Estimated by a model fitted to DFT

formula & system & functional & binding energy of the neutral pair [eV] \\
\hline
monoclinic HfO2 & Zr replacing a Hf atom next to a H interstitial & ML-HSE06 & 0.21 \\